amorphous Si20.9Al18.5O42.4N18.2
functional: an ML model of a learned potential
density: 2.75 g/cm³